{"formula": "C9H9MoO2S", "sg": "P-1", "xc": "ML-r2SCAN+rVV10", "transverse contraction ratio": 0.285}
{"formula": "AlRh5Nb6", "sg": "Immm", "xc": "ML-r2SCAN", "transverse contraction ratio": 0.344}
{"formula": "Au2LaCsSb2", "sg": "P6_3/mmc", "xc": "ML-r2SCAN", "transverse contraction ratio": 0.275}
{"formula": "PtRuCr4", "sg": "F-43m", "xc": "ML-r2SCAN", "transverse contraction ratio": 0.274}
{"formula": "LaTbMo2S8F2", "sg": "P-1", "xc": "ML-r2SCAN", "transverse contraction ratio": 0.296}
{"formula": "Cu2CaSiTe2S2", "sg": "Fmm2", "xc": "ML-r2SCAN", "transverse contraction ratio": 0.325}
{"formula": "GaIn2YO6", "sg": "C2/c", "xc": "ML-r2SCAN+rVV10", "transverse contraction ratio": 0.338}
{"formula": "Sr6Ca4Co10P10N5", "sg": "C2/m", "xc": "ML-r2SCAN", "transverse contraction ratio": 0.233}